At the ML-r2SCAN level, triclinic O9 P2 Sr2 W1 in P-1 shows an electron band mass of 13.3 mₑ. According to ML-r2SCAN+rVV10 with HSE06 band edges, orthorhombic Ti2Se(110) on cubic GaAs(110) (remark: this method failed a lab check) has an n-type Schottky barrier of 0.71 eV. At the ML-r2SCAN level, trigonal Bi1 I1 Ni1 O6 in P-31c shows a bulk modulus K of 133 GPa. At the ML-r2SCAN level, Mn5Al3Co5Ir2Os5 in Pm shows a bulk modulus K of 218 GPa. According to ML-r2SCAN+U, Ti3Cu2Mo2O8 in Aem2 has an estimated E_gap of 0.71 eV. At the ML-r2SCAN with HSE06 band edges level, Mn_Fe in tetragonal Fe2 Ge3 in P-4c2 (in the growth regime where the defect forms most readily) (remark: further charges may be stable) shows a formation energy (EF = Eg/2) of 0.45 eV. According to ML-r2SCAN, HfZr2Ir3 in P4/mmm has a bulk modulus K of 206 GPa. According to ML-r2SCAN+rVV10 with HSE06 band edges, monolayer BiOI on RhTe2 (remark: this method failed a lab check) has an n-type Schottky barrier of 0.19 eV. At the ML-r2SCAN level, a (10-1)-oriented surface of monoclinic Ca1 S1 Se2 in P21 shows a surface formation energy of 0.31 J m-2. According to ML-r2SCAN+rVV10 with HSE06 band edges, cubic TiN(100) on orthorhombic GeAsSe(001) (remark: this method failed a lab check) has an n-type Schottky barrier of 0.58 eV. At the ML-r2SCAN+rVV10 with HSE06 band edges level, a trigonal Si3N4(10-10)/tetragonal Ca4Bi2O(001) stack shows a valence band step from Ca4Bi2O to Si3N4 of -3.14 eV. At the ML-r2SCAN+rVV10 level, the (0001) surface of Bi8Te7 in P-3m1 shows a surface formation energy of 0.17 J m-2.